Estimated by a model fitted to DFT

Th(110) [Fm-3m]/CaH2(001) [Pnma]
functional: surrogate r2SCAN+rVV10
remark: this method failed a lab check: work of separation
work of separation W_sep: 1.17 J/m^2

Pm-3m Fe4N(100) on P6/mmm YB2(11-20)
functional: surrogate r2SCAN+rVV10
work of separation W_sep: 3.86 J/m^2

CuAu3(100) [Pm-3m]/RbPrSe2(10-11) [R-3m]
functional: surrogate r2SCAN+rVV10
remark: this method failed a lab check: work of separation
work of separation W_sep: 0.82 J/m^2

Ibam SiS2(010) on P43212 ZnP2(001)
functional: surrogate r2SCAN+rVV10
work of separation W_sep: 0.27 J/m^2

TiSi2(001) [Cmcm]/V3S(101) [I-42m]
functional: surrogate r2SCAN+rVV10
work of separation W_sep: 3.2 J/m^2

Al(100) [Fm-3m]/VRh3(100) [Pm-3m]
functional: surrogate r2SCAN+rVV10
work of separation W_sep: 5.23 J/m^2

ThRh3(100) [Pm-3m]/Co2B(101) [I4/mcm]
functional: surrogate r2SCAN+rVV10
work of separation W_sep: 4.91 J/m^2

Pnma Ir2Si(001) on P63mc MoN(10-11)
functional: surrogate r2SCAN+rVV10
work of separation W_sep: 3.42 J/m^2

ScRh3(100) [Pm-3m]/Ca2GeO4(010) [Pnma]
functional: surrogate r2SCAN+rVV10
remark: this method failed a lab check: work of separation
work of separation W_sep: 1.19 J/m^2

Fm-3m Co2FeAl(111) on I4/mmm Rb2HgO2(001)
functional: surrogate r2SCAN+rVV10
remark: this method failed a lab check: work of separation
work of separation W_sep: 0.24 J/m^2

NdS2(100) [P21/c]/GeS(100) [Pnma]
functional: surrogate r2SCAN+rVV10
work of separation W_sep: 0.46 J/m^2

RuO2(101) [P42/mnm]/Mo2B(001) [I4/mcm]
functional: surrogate r2SCAN+rVV10
work of separation W_sep: 4.63 J/m^2